These notes report only estimates from a machine-learned model of what the named methods would give, not calculations or measurements. Some random noise has been added.

The short answer is that the ML-r2SCAN dopant segregation energy (best interface site relative to the semiconductor interior, negative if the interface is preferred) for Hf at an interstitial site at an interface site in the amorphous Nb0.9Ti0.1O2.45/SiGe(001) stack (remark: an idealized interface; a learned potential made the glass) is about -5.8 eV.
Note on Se on the Ge sublattice at the junction of YSi and Ge(110) (remark: an idealized interface): segregation energy (final minus initial energy as the dopant leaves the semiconductor interior for the best interface site) with ML-r2SCAN is -3.0 eV.
Note on an interface between Sn (white tin) and Si(110) containing the Co interstitial (remark: an idealized interface): solute segregation energy (energy with the dopant at its preferred interface site less that with it in the semiconductor) with ML-r2SCAN is -1.4 eV.
Method: ML-r2SCAN; property: segregation energy (dopant energy at the best interface site minus that inside the semiconductor); structure: a single As atom replacing Si at the interface of Yb on SiGe(001) (remark: an idealized interface); value: about -2.2 eV.
According to ML-r2SCAN, the interface segregation energy (lowest-energy interface site minus semiconductor bulk site) for substitutional S on the Ge site at the Ge(110) face beneath a layer of NbSi2 (remark: an idealized interface) equals -3.1 eV.
Modelling an interstitial Cr atom at the Sc2Pt/Si(001) interface (remark: an idealized interface) with ML-r2SCAN, one finds that the interfacial dopant segregation energy is -2.1 eV.
The table lists the ML-r2SCAN interfacial segregation energy for the Co interstitial at the interface that SiGe(001) forms with Au (remark: an idealized interface) as -1.1 eV.
Within ML-r2SCAN, the energy of segregation (dopant at the optimal interface site minus dopant in the semiconductor) for the Pt3In/Si(110) heterointerface hosting one Nb atom in an interstitial position (remark: an idealized interface) comes to about -2.6 eV.
For reference, the ML-r2SCAN dopant segregation energy (best interface site relative to the semiconductor interior, negative if the interface is preferred) for the TiRh3/SiGe(110) heterointerface hosting Bi on a host lattice site (remark: an idealized interface) is -1.78 eV.
The ML-r2SCAN result for the segregation energy (final minus initial energy as the dopant leaves the semiconductor interior for the best interface site) of the Zn_i defect where RhBi (relaxed from COD 9008914) meets Si(001) (remark: an idealized interface) is -1.7 eV.
If you need the interface segregation energy for one Al atom in place of a host Ge atom at the Ge(110) face beneath a layer of NbSi2 (remark: an idealized interface), ML-r2SCAN gives -0.18 eV.
If you need the minimum segregation energy (interface minus semiconductor interior, at the most favourable site) for the Nb_i defect at the plane of contact between Sr and Ge(111) (remark: an idealized interface), ML-r2SCAN gives -1.9 eV.
